ML-r2SCAN+rVV10 predicts that Tl₂MnV₂S₇ (space group #15) has a net magnetization of 0.10 T.
ML-r2SCAN+rVV10 gives C₁₄H₁₈Cl₄MoO₂ (space group #12) a net magnetization of 0.04 T.
ML-r2SCAN gives Pb24MnV7O48 (space group Pnn2) a net magnetization of 0.03 T.
ML-r2SCAN+rVV10 predicts that Bi₄Ni₃S₉ (space group #12) has a net magnetization of 0.00 T.
ML-r2SCAN+rVV10 gives GeGd₄Se₃ (space group #166) a net magnetization of 0.00 T.
ML-r2SCAN+rVV10 predicts that YBiRuO₅ (space group #12) has a net magnetization of 0.00 T.
ML-r2SCAN gives Mn₂AsSe (space group #187) a net magnetization of 0.27 T.
ML-r2SCAN+U predicts that Ti₂Mn₄Fe₂O₁₁ (space group #87) has a net magnetization of 0.02 T.